{"compound": "amorphous Cu60Lu35Ta5 oxide", "method": "ML-r2SCAN+rVV10", "remark": "a learned potential made the glass", "E [GPa]": 92}
{"compound": "a-In₂₅Se₄₉Te₂₆", "method": "ML-r2SCAN+rVV10", "remark": "a learned potential made the glass", "E [GPa]": 25.6}
{"compound": "a-Sb₅₃Sr₈Te₃₉", "method": "ML-r2SCAN+rVV10", "remark": "a learned potential made the glass", "E [GPa]": 25.0}
{"compound": "amorphous 46.1BaO–41.6CaO–12.4Al₂O₃ (mol%)", "method": "ML-r2SCAN+rVV10", "remark": "a learned potential made the glass", "E [GPa]": 56}